1L PtSe₂/Tl (10-10) interface / ML-r2SCAN+rVV10 with HSE06 band edges (remark: this method failed a lab check) / electron barrier: 0.62 eV
4H-SiC (0001)/V₃Sn interface / ML-r2SCAN with HSE06 band edges (remark: this method failed a lab check) / electron barrier: 0.88 eV
Ir₃MgCa₂O₁₂ [No. 158] / ML-DFT-r2SCAN / shear modulus: 48.5 GPa
amorphous SiO₂–HfO₂ dielectric stack incorporating a layer of Ac–Tm–O with cation fractions of 50% Ac and 50% Tm / ML-DFT-r2SCAN (remark: a learned potential made the glass; this method failed a lab check; the HfO2 is largely crystalline) / threshold shift: -0.433 V